ML-DFT-r2SCAN predicts that LiScC₂O₆ (R3̄) has an energy separation between the two lowest conduction bands of 0.2 eV.
ML-r2SCAN+rVV10 gives Si₁₂H₃₃C₆N₃O₈ (Pmn2₁) an energy separation between the two lowest conduction bands of 0.1 eV.
ML-r2SCAN+rVV10 gives C₁₃H₁₀Br₂N₂ (C2/c) an energy separation between the two lowest conduction bands of 0.0 eV.
ML-DFT-r2SCAN predicts that BiGa2YO6 (C2/c) has an energy separation between the two lowest conduction bands of 0.5 eV.